Machine-learning estimates, not calculations

## GeO2, Sb in interstitial configuration, q = -1, rutile
surrogate r2SCAN results
migration barrier: 1.18 eV

## baddeleyite-type HfO2, Fe substituting for Hf paired with Al at a site normally held by Hf at nearest-neighbour distance
ML-estimated HSE06 results
binding energy (Fermi level at the conduction band's bottom): -0.18 eV